Surrogate-model predictions

crystal & space group & case & method & remark & result \\
\hline
monoclinic HfO2 & - & complex of nitrogen in place of one oxygen atom and a Ni_i interstitial & ML-estimated HSE06 & - & binding energy (positive if they attract) (Fermi level at the conduction band's bottom) -0.04 eV \\
4H-SiC & P63mc & Sc at a site normally held by Si immediately neighbouring the Cl_C substitutional defect & ML-estimated HSE06 & - & neutral-state association energy 3.44 eV \\
alpha-Al2O3 & R-3c & Be on Al's site next to interstitial Cu & ML-estimated HSE06 & shallow levels aren't counted & location of ε(0/-2) above the valence band edge 7.64 eV \\
ZrO2 & - & Al_int, q = +3, tetragonal & ML-r2SCAN & - & energy barrier for diffusion (excluding formation) 1.92 eV \\